Calculated results with some random noise added

Crystal & Space group & System & Method & Remark & Result \\
\hline
monoclinic HfO2 & P21/c & Al on Hf's site next to interstitial Li & approximate HSE06 & - & complex binding energy, Al_Hf(0) + Li_i(+1) → Al_Hf–Li_i(+1) 0.97 eV \\
α-Al2O3 & - & C in place of one Al atom next to C on the O site & approximate HSE06 & the host may rearrange around C_Al–C_O(+7); C_Al–C_O(+7) may not be converged; C_O(+6) may not be converged; a level of C_Al–C_O may be missing & binding energy (positive if they attract) (Fermi level at the valence band's top) 0.05 eV \\
β-Ga2O3 & C2/m & substitutional Be on the Ga site adjacent to Al substituting for Ga & approximate HSE06 & - & pair binding energy (Al_Ga(0) + Be_Ga(+1) → Al_Ga–Be_Ga(+1)) -0.44 eV \\
α-quartz SiO2 & P3221 & extra, interstitial fluorine atom beside fluorine in place of one oxygen atom & approximate HSE06 & F_i can rearrange into a lower defect & binding energy (positive if they attract) (F_O(-1) + F_i(-1) → F_O–F_i(-2)) -0.16 eV \\